GaAs0.6875P0.25Sb0.0625/ZnSe1−xTex (x = 0.1875) heterojunction, coherently strained to (001)-oriented GaAs by ML-HSE06 with spin–orbit coupling (remark: this method failed a lab check) → conduction-band offset (ZnSe0.8125Te0.1875 minus GaAs0.6875P0.25Sb0.0625) 0.06 eV
InxGa1−xSb (x = 0.125)/InxGa1−xAs (x = 0.625) heterojunction, coherently strained to (001)-oriented InP by ML-HSE06 with spin–orbit coupling (remark: this method failed a lab check) → conduction-band offset (In0.625Ga0.375As minus In0.125Ga0.875Sb) -0.84 eV
In0.25Al0.5Ga0.25N/AlxGa1−xN (x = 0.5625) heterojunction, coherently strained to (0001)-oriented AlN by ML-HSE06 with spin–orbit coupling (remark: this method failed a lab check) → conduction-band offset (Al0.5625Ga0.4375N minus In0.25Al0.5Ga0.25N) 0.96 eV
aluminum arsenide/InxAl1−xAs (x = 0.125) heterojunction, coherently strained to (001)-oriented InP by ML-HSE06 with spin–orbit coupling (remark: this method failed a lab check) → conduction-band offset (In0.125Al0.875As minus AlAs) 0.10 eV
AlxGa1−xN (x = 0.375)/InxAl1−xN (x = 0.1875) heterojunction, coherently strained to (0001)-oriented ZnO by ML-HSE06 with spin–orbit coupling (remark: this method failed a lab check) → conduction-band offset (In0.1875Al0.8125N minus Al0.375Ga0.625N) -0.02 eV
Ge/In0.3125Al0.6875As0.5625Sb0.4375 on InP(001) by ML-HSE06 with spin–orbit coupling (remark: this method failed a lab check) → conduction-band offset (In0.3125Al0.6875As0.5625Sb0.4375 minus Ge) 0.71 eV
InxGa1−xAs (x = 0.5)/Cd0.3125Mg0.6875S0.875Te0.125 heterojunction, coherently strained to (001)-oriented GaAs by ML-HSE06 with spin–orbit coupling (remark: this method failed a lab check) → conduction-band offset (Cd0.3125Mg0.6875S0.875Te0.125 minus In0.5Ga0.5As) 0.52 eV
In0.125Al0.875As0.375Sb0.625/InxGa1−xAs (x = 0.75) heterojunction, coherently strained to (001)-oriented In0.875Al0.125As by ML-HSE06 with spin–orbit coupling (remark: this method failed a lab check) → conduction-band offset (In0.75Ga0.25As minus In0.125Al0.875As0.375Sb0.625) -1.22 eV
gallium phosphide/In0.375Al0.25Ga0.375P heterojunction, coherently strained to (001)-oriented AlAs by ML-HSE06 with spin–orbit coupling (remark: this method failed a lab check) → conduction-band offset (In0.375Al0.25Ga0.375P minus GaP) 0.22 eV
InxGa1−xAs (x = 0.3125)/In0.4375Al0.4375Ga0.125As heterojunction, coherently strained to (001)-oriented GaAs by ML-HSE06 with spin–orbit coupling (remark: this method failed a lab check) → conduction-band offset (In0.4375Al0.4375Ga0.125As minus In0.3125Ga0.6875As) 0.36 eV
AlxGa1−xAs (x = 0.25)/Al0.625Ga0.375As0.8125P0.1875 heterojunction, coherently strained to (001)-oriented GaP by ML-HSE06 with spin–orbit coupling (remark: this method failed a lab check) → conduction-band offset (Al0.625Ga0.375As0.8125P0.1875 minus Al0.25Ga0.75As) -0.28 eV
Si/Si0.25Sn0.75 on Si0.125Ge0.875(001) by ML-HSE06 with spin–orbit coupling (remark: this method failed a lab check) → conduction-band offset (Si0.25Sn0.75 minus Si) 0.59 eV
Ge/InP on In0.75Ga0.25P(110) by ML-HSE06 with spin–orbit coupling (remark: this method failed a lab check) → conduction-band offset (InP minus Ge) 0.22 eV
InxAl1−xAs (x = 0.25)/CdxMg1−xS (x = 0.5625) heterojunction, coherently strained to (001)-oriented GaAs by ML-HSE06 with spin–orbit coupling (remark: this method failed a lab check) → conduction-band offset (Cd0.5625Mg0.4375S minus In0.25Al0.75As) -0.51 eV
AlxGa1−xAs (x = 0.4375)/aluminum phosphide heterojunction, coherently strained to (110)-oriented GaAs by ML-HSE06 with spin–orbit coupling (remark: this method failed a lab check) → conduction-band offset (AlP minus Al0.4375Ga0.5625As) -0.56 eV
InxGa1−xAs (x = 0.9375)/AlxGa1−xSb (x = 0.6875) heterojunction, coherently strained to (001)-oriented In0.25Al0.75As by ML-HSE06 with spin–orbit coupling (remark: this method failed a lab check) → conduction-band offset (Al0.6875Ga0.3125Sb minus In0.9375Ga0.0625As) 0.88 eV
In0.9375Al0.0625As0.875Sb0.125/zinc telluride heterojunction, coherently strained to (001)-oriented In0.49Ga0.51As by ML-HSE06 with spin–orbit coupling (remark: this method failed a lab check) → conduction-band offset (ZnTe minus In0.9375Al0.0625As0.875Sb0.125) 1.44 eV
InxAl1−xAs (x = 0.875)/In0.125Ga0.875As0.4375Sb0.5625 heterojunction, coherently strained to (001)-oriented In0.625Al0.375As by ML-HSE06 with spin–orbit coupling (remark: this method failed a lab check) → conduction-band offset (In0.125Ga0.875As0.4375Sb0.5625 minus In0.875Al0.125As) 0.40 eV
HgxCd1−xTe (x = 0.5)/indium antimonide heterojunction, coherently strained to (110)-oriented CdSe by ML-HSE06 with spin–orbit coupling (remark: this method failed a lab check) → conduction-band offset (InSb minus Hg0.5Cd0.5Te) 0.19 eV
In0.1875Al0.375Ga0.4375N/ZnO on ZnO(10−10) by ML-HSE06 with spin–orbit coupling (remark: this method failed a lab check) → conduction-band offset (ZnO minus In0.1875Al0.375Ga0.4375N) -0.25 eV
HgxZn1−xTe (x = 0.5625)/ZnxCd1−xTe (x = 0.5) heterojunction, coherently strained to (110)-oriented HgTe by ML-HSE06 with spin–orbit coupling (remark: this method failed a lab check) → conduction-band offset (Zn0.5Cd0.5Te minus Hg0.5625Zn0.4375Te) 0.68 eV
InxGa1−xSb (x = 0.3125)/AlAs1−xSbx (x = 0.75) heterojunction, coherently strained to (001)-oriented GaSb by ML-HSE06 with spin–orbit coupling (remark: this method failed a lab check) → conduction-band offset (AlAs0.25Sb0.75 minus In0.3125Ga0.6875Sb) 0.40 eV
In0.875Al0.125P0.625Sb0.375/In0.625Ga0.375As on GaSb(001) by ML-HSE06 with spin–orbit coupling (remark: this method failed a lab check) → conduction-band offset (In0.625Ga0.375As minus In0.875Al0.125P0.625Sb0.375) -0.55 eV
In0.75Ga0.25As0.8125Sb0.1875/InxAl1−xAs (x = 0.625) heterojunction, coherently strained to (001)-oriented GaSb by ML-HSE06 with spin–orbit coupling (remark: this method failed a lab check) → conduction-band offset (In0.625Al0.375As minus In0.75Ga0.25As0.8125Sb0.1875) 0.41 eV
In0.375Ga0.625As/ZnSe0.75Te0.25 on In0.375Al0.625As(001) by ML-HSE06 with spin–orbit coupling (remark: this method failed a lab check) → conduction-band offset (ZnSe0.75Te0.25 minus In0.375Ga0.625As) 0.64 eV
In0.5625Al0.125Ga0.3125As/Hg0.1875Cd0.6875Mg0.125S0.875Se0.125 heterojunction, coherently strained to (001)-oriented Zn0.375Cd0.625Se by ML-HSE06 with spin–orbit coupling (remark: this method failed a lab check) → conduction-band offset (Hg0.1875Cd0.6875Mg0.125S0.875Se0.125 minus In0.5625Al0.125Ga0.3125As) -0.08 eV
In0.125Al0.375Ga0.5As0.1875Sb0.8125/ZnTe on ZnTe(001) by ML-HSE06 with spin–orbit coupling (remark: this method failed a lab check) → conduction-band offset (ZnTe minus In0.125Al0.375Ga0.5As0.1875Sb0.8125) 0.48 eV
Ge0.9375Sn0.0625/Si0.34375Ge0.65625 on Si(001) by ML-HSE06 with spin–orbit coupling (remark: this method failed a lab check) → conduction-band offset (Si0.34375Ge0.65625 minus Ge0.9375Sn0.0625) -0.10 eV
GaAs1−xPx (x = 0.25)/AlxGa1−xP (x = 0.9375) heterojunction, coherently strained to (001)-oriented InP by ML-HSE06 with spin–orbit coupling (remark: this method failed a lab check) → conduction-band offset (Al0.9375Ga0.0625P minus GaAs0.75P0.25) -0.09 eV
InxGa1−xAs (x = 0.6875)/InxAl1−xAs (x = 0.4375) heterojunction, coherently strained to (001)-oriented AlAs0.8125Sb0.1875 by ML-HSE06 with spin–orbit coupling (remark: this method failed a lab check) → conduction-band offset (In0.4375Al0.5625As minus In0.6875Ga0.3125As) 0.73 eV
Al0.9375Ga0.0625As0.5625P0.4375/gallium arsenide heterojunction, coherently strained to (110)-oriented Ge by ML-HSE06 with spin–orbit coupling (remark: this method failed a lab check) → conduction-band offset (GaAs minus Al0.9375Ga0.0625As0.5625P0.4375) 0.01 eV
In0.5Al0.5As/Al0.75Ga0.25As on InAs(001) by ML-HSE06 with spin–orbit coupling (remark: this method failed a lab check) → conduction-band offset (Al0.75Ga0.25As minus In0.5Al0.5As) 0.20 eV